Neural-network predictions.

ML-r2SCAN meta-GGA run on LaCu2Si2 (space group I4/mmm), (001) surface finished: r²SCAN adsorption energy of N = -1.33 eV
ML-r2SCAN meta-GGA run on (112)-oriented cubic NiZnP surface (space group F-43m) finished: CH3 adsorption energy (r2SCAN) = 0.48 eV